Task: estimate the ML-DFT (r2SCAN) result for sodium magnesium gallium oxide (Na<sub>7</sub>Mg<sub>6</sub>GaO<sub>11</sub>) (P2<sub>1</sub>/m, no. 11).
Answer: average lattice thermal conductivity κ<sub>L</sub> at 300 K without isotope scattering (Boltzmann transport equation, r2SCAN) 6.9 W/(m·K)

Task: estimate the ML-DFT (r2SCAN) result for calcium magnesium scandium oxide (CaMgSc<sub>4</sub>O<sub>8</sub>) (P4/nnc, no. 126) (temp. 300 K).
Answer: lattice thermal conductivity without isotope scattering 8.4 W/(m·K)

Task: estimate the ML-r²SCAN+rVV10 result for B<sub>2</sub>S<sub>3</sub> (R3m, no. 160) (temp. 300 K).
Answer: lattice thermal conductivity without isotope scattering 39 W/(m·K)

Task: estimate the ML-r²SCAN+D4 result for ordered AgInTe<sub>1.5</sub>Se<sub>0.5</sub> (C2, no. 5).
Answer: average lattice thermal conductivity κ<sub>L</sub> at 300 K without isotope scattering (Boltzmann transport equation, r2SCAN) 1.13 W/(m·K)